Estimated by a model fitted to DFT

When a Fm-3m Au (111)/C222₁ BaNb₂O₆ (010) junction is calculated with surrogate r²SCAN+rVV10 (remark: this method failed a lab check: work of separation), the interfacial work of separation is 0.48 J m-2.

We ran surrogate r²SCAN+rVV10 on Pm-3m Ba3SnO(100) on R-3m CaCN2(01-12) (remark: this method failed a lab check: work of separation) and found that its interfacial work of separation is 0.9 J m-2.